Predictions of a model fitted to DFT for materials that may not exist (not simulated directly):

ML-r²SCAN run on CsCa4Ag2Pd2 in Cmmm finished: Drude plasma frequency = 3.18 eV
ML-r²SCAN run on Cu4MgMn in F-43m finished: Drude plasma frequency = 5.79 eV
ML-r²SCAN run on Co5Ir2Pd8 in P6/mmm finished: Drude plasma frequency = 4.72 eV
ML-r²SCAN run on Fe5IrTa6 in Immm finished: Drude plasma frequency = 4.00 eV
ML-r²SCAN run on Fe5PdRhRu5Sc12 in P3m1 finished: Drude plasma frequency = 2.46 eV
ML-r²SCAN+rVV10 run on In2NPd2Sr in I2_12_12_1 finished: Drude plasma frequency = 3.67 eV
ML-r²SCAN run on Ga10Mg3Ru6Sc3Th2 in Cmcm finished: Drude plasma frequency = 2.25 eV
ML-r²SCAN+rVV10 run on Ba3PI2 in C2/m finished: Drude plasma frequency = 2.73 eV
ML-r²SCAN run on AlGaZn6 in P4/mmm finished: Drude plasma frequency = 9.91 eV
ML-r²SCAN run on CuPd2Zn5 in I4/mmm finished: Drude plasma frequency = 7.80 eV
ML-r²SCAN run on Cu9Rh3Sc10Zn2 in P4_2/m finished: Drude plasma frequency = 3.07 eV
ML-r²SCAN run on Al4Ga2NiPd in R-3m finished: Drude plasma frequency = 6.32 eV